Compound & Symmetry & Case & Method & Remark & Result \\
\hline
junction between In$_{0.3125}$Al$_{0.1875}$Ga$_{0.5}$Sb and Ga$_{0.75}$Al$_{0.25}$Sb grown on InAs(001) & - & - & ML-HSE06+SOC & this method failed a lab check & E$_c$(Al$_{0.25}$Ga$_{0.75}$Sb) - E$_c$(In$_{0.3125}$Al$_{0.1875}$Ga$_{0.5}$Sb) 0.10 eV \\
Sn$_4$Se & R$\bar{3}$m & neutral selenium vacancy defect (v$_\text{Se}$), Se-rich & ML-r²SCAN & - & defect formation energy 2.19 eV \\
NdNbVO & P4/nmm & - & ML-HSE06 & 4f levels left out & predicted band gap E$_g$ 0.00 eV \\
LaMg3 on amorphous ZrO2 & - & - & ML-r²SCAN & a learned potential made the glass & unrelaxed work of separation 2.68 J/m² \\